Approximate values from a learned model:

crystal  space group  method  highest LO frequency of the IR-active modes [cm-1]
ZnCuTe$_{2}$O$_{7}$  Ama2, orthorhombic  ML-r²SCAN  791
CuScCl4  Pna21  ML-r²SCAN and r²SCAN+rVV10  376
Nb$_{3}$Fr$_{6}$At$_{3}$Br$_{5}$Cl$_{10}$  R3m, rhombohedral  ML-r²SCAN+rVV10 and r²SCAN  338
MoAlO$_{4}$  P2$_{1}$/c, monoclinic  ML-r²SCAN  850
Ta$_{3}$LiO$_{8}$  Ibam, orthorhombic  ML-r²SCAN  893
HfCs$_{2}$O$_{3}$  Cmcm, orthorhombic  ML-r²SCAN  732
OsIn2Ga  P42/mnm  ML-r²SCAN and r²SCAN+rVV10  271
K2AuSb  Cmcm  ML-r²SCAN and r²SCAN+rVV10  190
Ca6ZrS8  Fm-3m  ML-r²SCAN and HSE06  345
V$_{2}$HfSrO$_{8}$  C2, monoclinic  ML-r²SCAN  993
MoMn$_{2}$CdBa$_{4}$O$_{12}$  R3m, rhombohedral  ML-r²SCAN+U and HSE06  830
Ca11Fe2PtSeO17  P-1  ML-r²SCAN+U and HSE06  664
NiP$_{2}$O$_{6}$  C2/m, monoclinic  ML-r²SCAN+U and HSE06  1321
AlMgAgF$_{6}$  P$\bar{3}$1c, trigonal  ML-r²SCAN  674
Ga$_{2}$ZnTe$_{2}$S$_{2}$  C2, monoclinic  ML-r²SCAN+rVV10 and r²SCAN  353
MoReSe$_{4}$  P$\bar{3}$m1, trigonal  ML-r²SCAN+rVV10 and r²SCAN  347